Rough figures, taken from calculations and perturbed at random

| Compound | Space group | Case | Method | Remark | Result |
|---|---|---|---|---|---|
| monoclinic HfO2 | P21/c | nearest-neighbour configuration of substitutional N on the O site and C substituting for O | approximate HSE06 | a level of C_O–N_O may be missing | E(+2/+1) − E_VBM 2.98 eV |
| diamond | - | complex of substitutional Al on the C site and a vacancy on the C sublattice at nearest-neighbour separation | approximate HSE06 | - | ε(0/-1) above the valence band maximum 1.54 eV |